Estimated by a model fitted to DFT

crystal	method	remark	W_sep [J/m2]
As2Te3 (001) deposited on cubic CuI (110)	surrogate r²SCAN+rVV10	-	0.2
C2221 Y3TaO7(100) on F-43m CdS(110)	surrogate r²SCAN+rVV10	-	0.86
NdGa2 (10-12) deposited on Ti3InN (100)	surrogate r²SCAN+rVV10	-	2.7
RbDyS2 (0001) deposited on hexagonal CdS (10-10)	surrogate r²SCAN+rVV10	-	0.34
SrAg5 (11-21) deposited on TiH2 (101)	surrogate r²SCAN+rVV10	-	1.44
Fm-3m Pd(110) on Pm-3n V3Si(110)	surrogate r²SCAN+rVV10	-	5.92
V3Sb (110) deposited on TlErS2 (0001)	surrogate r²SCAN+rVV10	this method failed a lab check: work of separation	1.92
Pm-3m ZrIr3(100) on P63/mmc WSe2(0001)	surrogate r²SCAN+rVV10	this method failed a lab check: work of separation	1.58
ErSb (100) deposited on TiN (100)	surrogate r²SCAN+rVV10	-	1.18
V2AlC (0001) deposited on RbH (110)	surrogate r²SCAN+rVV10	this method failed a lab check: work of separation	1.31
Ta2AlC (0001) deposited on PtAl (111)	surrogate r²SCAN+rVV10	-	4.61
AlTi4N3 (0001) deposited on Tl (10-11)	surrogate r²SCAN+rVV10	-	2.46